Approximate values from a learned model for real and hypothetical materials (not first-principles results):

1. amorphous Fe0.83Nb0.09Si0.08 alloy: ML-r2SCAN (remark: a learned potential made the glass; the modulus is about 15% above a fully relaxed glass's) Young's modulus E 147 GPa
2. a-Te0.5Se0.44Ge0.06: ML-r²SCAN+rVV10 (remark: a learned potential made the glass) Young's modulus E 16.7 GPa
3. a-C0.73Y0.27 (mass density 2.501 g cm⁻³): ML-r²SCAN+rVV10 (remark: a learned potential made the glass) Young's modulus E 181 GPa
4. amorphous Nb57Te28Zr15 oxide: ML-r²SCAN+rVV10 (remark: a learned potential made the glass) Young's modulus E 68 GPa
5. amorphous Hf85Si15 oxynitride with 13% N: ML-r²SCAN+rVV10 (remark: a learned potential made the glass) Young's modulus E 144 GPa
6. a-Si0.84P0.16Ox: ML-r²SCAN+rVV10 (remark: a learned potential made the glass) Young's modulus E 63 GPa
7. a-ScLaOx (Sc:La = 90:10): ML-r²SCAN+rVV10 (remark: a learned potential made the glass) Young's modulus E 130 GPa
8. amorphous Fe60La40 oxide: ML-r²SCAN+rVV10 (remark: a learned potential made the glass) Young's modulus E 85 GPa
9. a-Ta0.76Zn0.16Ge0.08Ox: ML-r²SCAN+rVV10 (remark: a learned potential made the glass) Young's modulus E 92 GPa
10. a-Si0.8Ga0.12Al0.08Ox: ML-r²SCAN+rVV10 (remark: a learned potential made the glass) Young's modulus E 67 GPa
11. a-Si0.52Ti0.27Al0.13B0.08O1.89: ML-r²SCAN+rVV10 (remark: a learned potential made the glass) Young's modulus E 67 GPa
12. a-Te0.5Se0.3Fe0.18Ge0.02: ML-r²SCAN+rVV10 (remark: a learned potential made the glass) Young's modulus E 21.2 GPa
13. amorphous Si73Y27 oxide: ML-r²SCAN+rVV10 (remark: a learned potential made the glass) Young's modulus E 76 GPa
14. a-Se0.43Ta0.33As0.16S0.08: ML-r²SCAN+rVV10 (remark: a learned potential made the glass) Young's modulus E 51.1 GPa
15. amorphous B42Co19Ba23Mg16: ML-r2SCAN (remark: a learned potential made the glass; the modulus is about 15% above a fully relaxed glass's) Young's modulus E 44.2 GPa
16. a-In0.87Si0.13Ox: ML-r²SCAN+rVV10 (remark: a learned potential made the glass) Young's modulus E 102 GPa